These notes report only estimates from a machine-learned model of what the named methods would give, not calculations or measurements. Some random noise has been added.

When a monovacancy with one Al and one Sn substituted in its first shell in Ge (Fd-3m) is treated with ML-HSE06, the total association energy (energy released when the vacancy and all dopants come together, all species neutral) is 1.4 eV.
Density functional theory with ML-HSE06 puts the pair binding energy (neutral charge states, negative if unbound) for the 1NN complex of one Ni atom in an interstitial position with Zr at an interstitial site in silicon at 1.2 eV.
Entry for the vanadium interstitial directly beside the Cr-on-Ge substitution in Ge (Fd-3m): ML-HSE06 neutral binding energy (referenced to the two isolated neutral defects, positive if pairing is favoured) = about 2.6 eV.
For Ge (Fd-3m) containing an interstitial Cu atom attached to a cluster of three Bi substituted next to a vacancy, the neutral-interstitial binding energy expected from ML-HSE06 is about 1.69 eV.
ML-HSE06 neutral binding energy (referenced to the two isolated neutral defects, positive if pairing is favoured) for Ta at a site normally held by Ge in the first coordination shell of an empty Si lattice site in SiGe: 2.7 eV.
In the ML-HSE06 description of one Cd atom in place of a host Ge atom as a nearest neighbour of a single Ge vacancy in SiGe (F-43m), the complex binding energy (sum of the two neutral formation energies minus that of the neutral pair) is 2.5 eV.
Note that the ML-HSE06 complex binding energy (sum of the two neutral formation energies minus that of the neutral pair) for the La-on-Si substitution as a nearest neighbour of an interstitial Au atom in SiGe, ordered as zinc blende (the real alloy is random) is 1.9 eV.
Using ML-HSE06, we find that the capture energy (drop in energy on adding one neutral interstitial to the neutral cluster) for the vacancy-dopant cluster C4V in silicon with an extra Sc atom between lattice sites attached is 5.9 eV.
For a dopant-vacancy complex of composition SeNV in germanium (remark: all defects neutral), ML-HSE06 gives the cumulative binding energy as about 4.1 eV.
For the 1NN complex of substitutional Ni on the Si site with substitutional Re in Si (Fd-3m), the ML-HSE06 binding energy (energy released when two neutral defects form a neutral pair) is 0.9 eV.
[ML-HSE06] The neutral complex binding energy for Zr at a site normally held by Ge adjacent to a single Ag atom replacing Ge in SiGe is about 1.0 eV.
